Output of a DFT surrogate for possibly hypothetical materials (not simulated directly)

| crystal | functional | remark | work of separation [J/m²] |
|---|---|---|---|
| Ca₃Cu₂O₄Br₂ bilayer | ML-r2SCAN+rVV10 | this method failed a lab check | 0.301 |
| Al₃Te₄ bilayer | ML-r2SCAN+rVV10 | this method failed a lab check | 0.241 |
| CoF₂ bilayer | ML-r2SCAN+rVV10 | this method failed a lab check | 0.347 |
| bilayer ZrNbTe4 | ML-r2SCAN+rVV10 | this method failed a lab check | 0.364 |
| Cd₂SI₂ bilayer | ML-r2SCAN+rVV10 | this method failed a lab check | 0.223 |
| FeC₂N₂S₂ bilayer | ML-r2SCAN+rVV10 | this method failed a lab check | 0.217 |
| bilayer InSiTe3 | ML-r2SCAN+rVV10 | this method failed a lab check | 0.260 |
| CdCl₂ bilayer | ML-r2SCAN+rVV10 | this method failed a lab check | 0.181 |
| bilayer VTe2 | ML-r2SCAN+rVV10 | this method failed a lab check | 0.361 |
| TaNi₂Cl₃ bilayer | ML-r2SCAN+rVV10 | this method failed a lab check | 0.260 |
| CuTe₂Cl bilayer | ML-r2SCAN+rVV10 | this method failed a lab check | 0.329 |
| bilayer ReSeO | ML-r2SCAN+rVV10 | this method failed a lab check | 0.336 |
| NbOsSe₄ bilayer | ML-r2SCAN+rVV10 | this method failed a lab check | 0.366 |
| PaSe₃ bilayer | ML-r2SCAN+rVV10 | this method failed a lab check | 0.341 |
| Na₂WS₄ bilayer | ML-r2SCAN+rVV10 | this method failed a lab check | 0.218 |
| SnBr₃ bilayer | ML-r2SCAN+rVV10 | this method failed a lab check | 0.186 |
| Mg₂Al₂S₅ bilayer | ML-r2SCAN+rVV10 | this method failed a lab check | 0.246 |
| bilayer Nb3SBr7 | ML-r2SCAN+rVV10 | this method failed a lab check | 0.248 |
| SnAs₂Se₄ bilayer | ML-r2SCAN+rVV10 | this method failed a lab check | 0.329 |
| CrI₃ bilayer | ML-r2SCAN+rVV10 | this method failed a lab check | 0.212 |
| LuAlTe₃ bilayer | ML-r2SCAN+rVV10 | this method failed a lab check | 0.241 |
| bilayer PbI2O4 | ML-r2SCAN+rVV10 | this method failed a lab check | 0.568 |
| Au₂S bilayer | ML-r2SCAN+rVV10 | this method failed a lab check | 0.357 |
| VPd₂Te₃ bilayer | ML-r2SCAN+rVV10 | this method failed a lab check | 0.427 |